Estimated by a model fitted to DFT

rhombohedral AgScO₂ (0001) on a trigonal SiO₂ (101̄0) substrate by ML-estimated r²SCAN+rVV10 => interface separation energy 1.5 J/m2
orthorhombic Zn₂SnO₄ (001) [spinel (100)] on a cubic TiPtGe (110) substrate by ML-estimated r²SCAN+rVV10 => interface separation energy 2.6 J/m2
orthorhombic W₂C (010) on an orthorhombic ZrSi (001) substrate by ML-estimated r²SCAN+rVV10 => interface separation energy 4.3 J/m2
orthorhombic Ca₂Sn (100) on a monoclinic InTaO₄ (010) substrate by ML-estimated r²SCAN+rVV10 => interface separation energy 1.6 J/m2
I41md TaAs(001) on I4/mcm CuAl2(110) by ML-estimated r²SCAN+rVV10 => interface separation energy 3.3 J/m2
hexagonal Re (101̄1) on a kagome CoSn (101̄0) substrate by ML-estimated r²SCAN+rVV10 => interface separation energy 4.4 J/m2
Cu(111) on YTaO4(−111) (M′-fergusonite structure) by ML-estimated r²SCAN+rVV10 (remark: this method failed a lab check: a work of adhesion's change between two substrates) => work of interfacial separation per unit area 0.7 J/m2
Pnnm Zr2Se(100) on Pnnm NiSb2(010) by ML-estimated r²SCAN+rVV10 => interface separation energy 1.2 J/m2
rhombohedral RbTbS₂ (101̄4) on a monoclinic HfS₃ (001) substrate by ML-estimated r²SCAN+rVV10 => interface separation energy 0.3 J/m2
trigonal IrGe₄ (101̄0) on an orthorhombic YGe (010) substrate by ML-estimated r²SCAN+rVV10 => interface separation energy 2.1 J/m2
orthorhombic Cu₂SnTe₃ (101) on a tetragonal BaO₂ (001) substrate by ML-estimated r²SCAN+rVV10 (remark: this method failed a lab check: work of separation) => interface separation energy 0.6 J/m2
cubic LaPt₂ (111) on a hexagonal WC (101̄0) substrate by ML-estimated r²SCAN+rVV10 => interface separation energy 3.5 J/m2
P6/mmm HfB2(10-11) on Pm-3m NiAl(110) by ML-estimated r²SCAN+rVV10 => interface separation energy 3.2 J/m2
cubic ScAl₃ (111) on a delafossite PtCoO₂ (0001) substrate by ML-estimated r²SCAN+rVV10 => interface separation energy 6.8 J/m2
L12 ThRh₃ (100) on an orthorhombic Sc₂Te₃ (001) substrate by ML-estimated r²SCAN+rVV10 (remark: this method failed a lab check: work of separation) => interface separation energy 2.4 J/m2
bcc V (110) on a trigonal HfTe₂ (0001) substrate by ML-estimated r²SCAN+rVV10 => interface separation energy 1.5 J/m2